Learned estimates of DFT results (not calculations):

Crystal  Symmetry  Case  Method  Remark  Result
KCdAsO4  No. 62  -  ML-r2SCAN  -  shear modulus μ 28.5 GPa
Ag (100) contact to single-layer α-In2Se3 (octahedral In down)  -  -  ML-r2SCAN+rVV10  -  rigid work of separation 0.91 J m-2
La5Te2 (151) surface  No. 63  -  ML-r2SCAN+rVV10  -  work function φ 2.92 eV
NaY3GeS7  No. 173  -  ML-r2SCAN  -  ε_inf 6.36
ScHfInAl (001) surface  No. 99  -  ML-RPBE  -  DFT (RPBE) adsorption energy for H* -0.70 eV
amorphous Sb33Zn11Te56  -  -  ML-r2SCAN+rVV10  a learned potential made the glass  gravimetric density 5.75 g cm⁻³
BaIn2O4  No. 14  indium-on-barium antisite (In_{Ba})  ML-HSE06  further charges may be stable  (+1/0) donor level above the valence band 2.73 eV
Ca3Bi2 (tricalcium dibismuthide)  No. 164  -  ML-r2SCAN and r2SCAN+rVV10  -  static relative permittivity 17.2
a-Nb0.63Ti0.22Ge0.15O2.315  -  -  ML-r2SCAN+rVV10  a learned potential made the glass  modulus of elasticity in tension 74 GPa
Sr3Ca3Zn7Ir2  No. 6  -  ML-r2SCAN  -  predicted E_gap 0.00 eV
Nb (110) contact to single-layer ZrS3  -  -  ML-r2SCAN+rVV10 with HSE06 band edges  this method failed a lab check  barrier height Φ_Bn -0.04 eV
a-SiTiOxNy (Si:Ti = 86:14, O:N = 88:12)  -  -  an ML model of a learned potential  -  specific mass 2.42 g cm⁻³
Ca4Nb2O9  No. 2  -  ML-r2SCAN  without LO-TO splitting  top zone-centre optical mode 823 1/cm
Mo0.7Si0.3 metallic glass  -  -  ML-r2SCAN  a learned potential made the glass  energy of formation -0.05 eV per atom
α-Ga2O3 (0001)/Ti5Si3 interface  -  -  ML-r2SCAN  -  interface energy per unit area -2.90 J m-2
Ta (tantalum metal)  No. 194  Ni in dilute solid solution  ML-r2SCAN  -  heat of solution with respect to the pure elemental solute 0.14 eV